Surrogate-model predictions

Formula	Method	Remark	Ideal work of separation (W_sep) [J/m²]
cubic ZnSe(110)/orthorhombic RuSb2(110) junction	ML-predicted r2SCAN+rVV10	-	0.49
orthorhombic Pt3Ge2(101)/hexagonal CdSe(11-20) junction	ML-predicted r2SCAN+rVV10	this method failed a lab check: work of separation	0.94